| Crystal | Space group | Theory | Intrinsic resistivity at 300 K [μΩ·cm] |
|---|---|---|---|
| CdFeNiPt | P2_1/m | ML-r2SCAN | 8 |
| VScP | Pnma | ML-r2SCAN | 60 |
| τ1-Fe3Al3Si2 | - | ML-r2SCAN | 93 |
| La6Hf5Co4Sn | P-1 | ML-r2SCAN | 190 |
| PtMo | Cmmm | ML-PBEsol + SOC | 16 |
| NbAl2Co14Ir7 | I-43m | ML-r2SCAN | 56 |
| TaNb14Mo3Pt3 | I4/mmm | ML-PBEsol + SOC | 36 |
| GeNbN2 | P4/mmm | ML-PBEsol + SOC | 23 |